According to ML-r2SCAN, Hf₂CuSi₃Ti₂ (space group P3m1) has a volume of 15.9 Å^3/atom.